Machine-learning estimates, not calculations

With ML-estimated r2SCAN+rVV10, we obtain for I4/mmm WSi2(001) on I4/mmm Mn3Ga(001) a work of separation of 3.47 J m-2.